Surrogate-model predictions

| Formula | Symmetry | Case | Method | Binding energy (attraction positive) for Y_Hf(0) + Na_i(+1) → Y_Hf–Na_i(+1) [eV] |
|---|---|---|---|---|
| HfZrO4 | Pc | complex of Y in place of one Hf atom and an extra, interstitial Na atom, an ordered alloy | ML-predicted HSE06 | 0.1 |